Surrogate-model predictions

When Fm-3m NbN(100) deposited on I4/mcm Ni2B(211) is calculated with ML-estimated r2SCAN+rVV10, the separation work is 2.96 J/m2.